Source of all values: a machine-learned model estimating the named method's output, not calculations or measurements. Some random noise has been added.

ML-estimated r2SCAN predicts the interfacial work of separation (both surfaces relaxed, impurity retained by the one that binds it more strongly) for a layer of Nb(110) on a substrate of YB-ended YB2(11-21) (aluminium diboride structure) with 4.2 atoms of Cl per square nanometre sandwiched between them (remark: not checked against measurements) to be about 1.9 J/m2.
This section concerns the nearest-neighbour pair of substitutional Cd on the Si site and the Bi-on-Si substitution in SiGe, ordered as zinc blende (the real alloy is random), whose pairing energy (isolated neutral defects minus neutral pair, positive if bound) in ML-estimated HSE06 is 1.3 eV.
Here the pair binding energy for a single F interstitial next to Co on the Si sublattice in SiGe, ordered as zinc blende (the real alloy is random) (remark: all defects neutral) is given by ML-estimated HSE06 as about 0.98 eV.
For interstitial Li sitting between the Mo3Ge film and the Si(001) surface (remark: an idealized interface), ML-estimated r2SCAN gives the interfacial dopant segregation energy as -1.0 eV.
[ML-estimated HSE06] The defect-pair binding energy for substitutional Ca on the Ge site and a single La atom replacing Ge on neighbouring sites in Ge (Fd-3m) (remark: all defects neutral) is about 2.5 eV.
The ML-estimated HSE06 number for the binding energy (neutral pair relative to its separate neutral parts, positive if bound) of SiGe, ordered as zinc blende (the real alloy is random) with the Cr_i defect sitting right next to the Br-on-Ge substitution is about 1.7 eV.
The value we adopt for the ML-estimated r2SCAN dopant segregation energy of the YSb/Ge(001) heterointerface hosting O at an interstitial site (remark: an idealized interface) is -2.7 eV.
In this work, the impurity-modified work of separation for TiSi(210) (FeB structure) covered first with 6.9 atoms of N per square nanometre and then with In(101) (remark: this method has passed no lab check, and failed one on pairs that react) at the ML-estimated r2SCAN+rVV10 level is 1.15 J/m2.
With ML-estimated r2SCAN, the dopant segregation energy (positive if the dopant prefers the semiconductor interior to every interface site) for the Co_i defect at the junction of TiCu2Al and Si(110) (remark: an idealized interface) is -2.63 eV.
With ML-estimated r2SCAN, the impurity-modified work of separation for an overlayer of Cr(110) on orthorhombic perovskite-type NaTaO3(001) with Cl at a coverage of 0.23 ML at the buried interface (remark: not checked against measurements) is 0.45 J/m².
As for LiF(001) (rock salt structure) coated with Al(001), with a sheet density of 7.0e14 C atoms per cm² at the boundary (remark: this method failed a lab check: a work of adhesion's change between two substrates), the work of separation (relaxed, with the impurity staying on whichever surface gives the lower energy) with ML-estimated r2SCAN+rVV10 comes out at 0.3 J/m2.
For the total association energy (energy released when the vacancy and all dopants come together, all species neutral) for the vacancy-dopant cluster Sb3SnV in Si, the ML-estimated HSE06 value is about 5.20 eV.
In this work, the work of adhesion (energy per area to part the interface into relaxed surfaces, leaving the impurity where the energy is lower) for the V(110)/HfC(110) (rock salt structure) boundary decorated with 6.6e14 atoms/cm² of B (remark: not checked against measurements) at the ML-estimated r2SCAN level is 4.9 J/m².
In this work, the pair binding strength (energy by which the neutral pair lies below its separate neutral constituents) for zinc-blende AlAs with a single F interstitial sitting right next to a single Mn atom replacing Al at the ML-estimated HSE06 level is about 1.00 eV.
Density functional theory with ML-estimated HSE06 puts the interstitial detachment energy (cost of moving the added interstitial far from the cluster, all species neutral) for interstitial Co attached to a vacancy whose nearest neighbours include four Te in Si (Fd-3m) at 1.2 eV.
